{"formula": "Cu2Nb8S21", "sg": "C2/m", "xc": "ML-r²SCAN", "maximum phonon frequency [cm⁻¹]": 452}
{"formula": "lithium indium ditelluride", "sg": "I-42d", "xc": "ML-r2SCAN+rVV10", "maximum phonon frequency [cm⁻¹]": 333}
{"formula": "Li2MnCrO4", "sg": "C2/c", "xc": "ML-r2SCAN+U", "maximum phonon frequency [cm⁻¹]": 710}
{"formula": "TlAgSeO4", "sg": "I-4", "xc": "ML-r²SCAN", "maximum phonon frequency [cm⁻¹]": 851}